O12Sr4TeW (P1, triclinic); ML-r2SCAN+rVV10 shifted to the HSE06 gap; refractive index extrapolated to infinite wavelength 1.90
K2PbSSe (P21/m, monoclinic); ML-r2SCAN+rVV10 shifted to the HSE06 gap; refractive index extrapolated to infinite wavelength 2.31
Br16Cl4Li14Sr3 (P212121, orthorhombic); ML-r2SCAN shifted to the HSE06 gap; refractive index extrapolated to infinite wavelength 1.73
K2TaF6 (P42/mnm); ML-r2SCAN shifted to the HSE06 gap; refractive index extrapolated to infinite wavelength 1.427
C32H26CoF6N4S6 (P-1, triclinic); ML-r2SCAN+rVV10 shifted to the HSE06 gap; refractive index extrapolated to infinite wavelength 1.82
Cd2Cl7Rb3 (I4/mmm, tetragonal); ML-r2SCAN+rVV10 shifted to the HSE06 gap; refractive index extrapolated to infinite wavelength 1.69
AlAuTe2 (Ibam, orthorhombic); ML-r2SCAN shifted to the HSE06 gap + spin-orbit coupling; refractive index extrapolated to infinite wavelength 2.95
Al2BeCl8 (P21/c, monoclinic); ML-r2SCAN+rVV10 shifted to the HSE06 gap; refractive index extrapolated to infinite wavelength 1.65
Cl6LaPu (P-6, hexagonal); ML-r2SCAN+rVV10 shifted to the HSE06 gap; refractive index extrapolated to infinite wavelength 1.85
AsCaCoO5 (C2/c, monoclinic); ML-r2SCAN+U shifted to the HSE06 gap; refractive index extrapolated to infinite wavelength 2.02
AgCl6Fr2Yb (Fm-3m, cubic); ML-r2SCAN+rVV10 shifted to the HSE06 gap; refractive index extrapolated to infinite wavelength 1.80
C26H28CoN6O8 (P-1, triclinic); ML-r2SCAN+rVV10 shifted to the HSE06 gap; refractive index extrapolated to infinite wavelength 1.71